Cu in Au at 600 K | ML-DFT-r2SCAN | segregation free energy at grain boundaries (ΔF$_{seg}$): -0.15 eV
K (110) on HfO$_{2}$ (111) (baddeleyite structure) | ML-r2SCAN+rVV10 (remark: this method failed a lab check) | ideal work of separation: 0.42 J m⁻²
Nb (Im-3m), dilute Ag solute | ML-DFT-r2SCAN | heat of solution ΔH$_{sol}$ from the pure element: 0.70 eV
Ba on AlN(10-10) | ML-DFT-r2SCAN | interfacial energy: 1.61 J m⁻²
Zr$_{3}$Lu/amorphous SiO$_{2}$ interface | ML-DFT-r2SCAN (remark: a learned potential made the glass) | unrelaxed work of separation: 3.14 J m⁻²
body-centered cubic Nb (100) on a hexagonal LiPd (10$\bar{1}$0) substrate | ML-r2SCAN+rVV10 (remark: this method failed a lab check) | ideal work of separation: 3.71 J m⁻²
RbLiLu$_{2}$Sb$_{4}$O$_{14}$ (R3m) | ML-DFT-HSE06 | predicted band-gap energy: 3.66 eV
Nb$_{3}$Be/amorphous Al$_{2}$O$_{3}$ interface, interfacial oxygen 4.5 nm⁻² | ML-DFT-r2SCAN (remark: a learned potential made the glass; this method failed a lab check) | effective work function: 4.11 eV